Formula, Symmetry, Theory, Predicted band-gap energy [eV]
Bi15ScO24, C2/c, ML-HSE, 3.2